Estimates from a network trained on simulations for possibly hypothetical materials

compound & space group & system & functional & remark & result \\
\hline
LiAl2PS2 & Pnnm & (110) surface & ML-r²SCAN & - & specific surface energy 0.58 J m-2 \\
amorphous SiO$_{2}$/HfO$_{2}$ stack with an oxide layer whose cations are 75% scandium and 25% tin & - & - & ML-r²SCAN & a learned potential made the glass; this method failed a lab check; the HfO2 is largely crystalline & Vth change -0.148 V \\